Estimated by a model fitted to DFT

ML-estimated r²SCAN+rVV10 gives the YIr₂ (110)/GdAlO₃ (001) interface (remark: this method failed a lab check: work of separation) a work of separation of 1.93 J/m².
ML-estimated r²SCAN+rVV10 predicts that Pm-3m ScPd3(111) on P63/mmc Ti2InN(0001) has a work of separation of 4.32 J/m².
ML-estimated r²SCAN+rVV10 gives Fm-3m Ag(111) on Fm-3m Fe3Al(110) a work of separation of 2.74 J/m².
ML-estimated r²SCAN+rVV10 gives the Sb (0001)/ZrS (001) interface a work of separation of 0.48 J/m².
ML-estimated r²SCAN+rVV10 gives the Cu (111)/KF (100) interface (remark: this method failed a lab check: work of separation) a work of separation of 0.31 J/m².
ML-estimated r²SCAN+rVV10 gives P-3m1 PtTe2(0001) on P63mc AlN(11-20) (remark: this method failed a lab check: work of separation) a work of separation of 0.6 J/m².
ML-estimated r²SCAN+rVV10 gives the ThNi₂ (10-10)/Cu₂ZnSiS₄ (010) interface (remark: this method failed a lab check: work of separation) a work of separation of 1.61 J/m².
ML-estimated r²SCAN+rVV10 predicts that I41/amd WB(001) on Pm-3n Mo3Ge(100) has a work of separation of 4.06 J/m².
ML-estimated r²SCAN+rVV10 gives the Sb (0001)/V₃B₄ (001) interface a work of separation of 2.24 J/m².
ML-estimated r²SCAN+rVV10 gives the HfTe₃ (001)/ScAlO₃ (100) interface (remark: this method failed a lab check: work of separation) a work of separation of 0.41 J/m².
ML-estimated r²SCAN+rVV10 gives I-42d CdSiAs2(110) on I4/mcm AgAuF4(110) a work of separation of 1.06 J/m².
ML-estimated r²SCAN+rVV10 gives Pm-3m HoHg(110) on Pm-3m LuMg(110) a work of separation of 2.39 J/m².
ML-estimated r²SCAN+rVV10 predicts that Amm2 BaTiO3(010) on Fm-3m NaCl(100) has a work of separation of 0.51 J/m².
ML-estimated r²SCAN+rVV10 predicts that the As (0001)/Ru₇B₃ (0001) interface has a work of separation of 2.66 J/m².
ML-estimated r²SCAN+rVV10 predicts that the NaYS₂ (0001)/GaAs (111)B interface has a work of separation of 0.79 J/m².
ML-estimated r²SCAN+rVV10 gives the Ti₅Si₃ (10-10)/LuIr₂ (100) interface a work of separation of 4.47 J/m².
ML-estimated r²SCAN+rVV10 predicts that the Nb₂B₃ (010)/MnF₂ (100) interface (remark: this method failed a lab check: work of separation) has a work of separation of 1.82 J/m².
ML-estimated r²SCAN+rVV10 gives the Y₂BiO₂ (001)/KCl (100) interface (remark: this method failed a lab check: work of separation) a work of separation of 0.31 J/m².
ML-estimated r²SCAN+rVV10 gives the Hf₂S (0001)/tetragonal BaTiO₃ (100) interface (remark: this method failed a lab check: work of separation) a work of separation of 3.32 J/m².
ML-estimated r²SCAN+rVV10 gives α-MoB-structured WB (112) with a Mg (0001) overlayer (remark: this method has passed no lab check, and failed one on pairs that react) a work of separation of 2.37 J/m².
ML-estimated r²SCAN+rVV10 gives P-3m1 Ag2F(10-10) on Fd-3m Ge(111) (remark: this method failed a lab check: work of separation) a work of separation of 1.65 J/m².
ML-estimated r²SCAN+rVV10 gives the Cu₆Sn₅ (100)/PtAl (110) interface a work of separation of 2.61 J/m².
ML-estimated r²SCAN+rVV10 gives the NiSb₂ (101)/AlAs (100) interface (remark: this method failed a lab check: work of separation) a work of separation of 1.05 J/m².
ML-estimated r²SCAN+rVV10 predicts that the ScAl₃ (110)/tetragonal GeO₂ (101) interface (remark: this method failed a lab check: work of separation) has a work of separation of 3.19 J/m².
ML-estimated r²SCAN+rVV10 predicts that I4/mcm Hf2Si(001) on Pm-3m HfRu(100) has a work of separation of 5.95 J/m².
ML-estimated r²SCAN+rVV10 gives the FePt (101)/AgScO₂ (0001) interface (remark: this method failed a lab check: work of separation) a work of separation of 1.84 J/m².
ML-estimated r²SCAN+rVV10 gives Cmcm La3TaO7(100) on Pnma CaTiO3(010) a work of separation of 1.58 J/m².
ML-estimated r²SCAN+rVV10 predicts that the GaSb (110)/SrCl₂ (111) interface has a work of separation of 0.25 J/m².
ML-estimated r²SCAN+rVV10 predicts that the NdS (100)/W₂B (211) interface has a work of separation of 2.24 J/m².
ML-estimated r²SCAN+rVV10 predicts that the TaRu (110)/SiO₂ (001) (I-42d) interface (remark: this method failed a lab check: work of separation) has a work of separation of 2.88 J/m².
ML-estimated r²SCAN+rVV10 predicts that CuAl2-structured Ta₂B (101) with a Pd (111) overlayer (remark: this method has passed no lab check, and failed one on pairs that react) has a work of separation of 4.91 J/m².
ML-estimated r²SCAN+rVV10 gives the PbF₂ (110)/AlSb (110) interface a work of separation of 1.17 J/m².